Estimates from a network trained on simulations for known or invented materials (not simulated directly):

- Gd3BiGe4O14 (space group R-3m, #166): ML-r²SCAN+U magnetisation 0.04 T
- Ca4Nb5NiO9 (space group R-3m, #166): ML-r²SCAN magnetisation 0.01 T
- Cu8Hg4MnSn3Se12S4 (space group Cm, #8): ML-r²SCAN+rVV10 magnetisation 0.03 T
- CrCo3 (space group Pm-3m): ML-r²SCAN magnetisation 0.32 T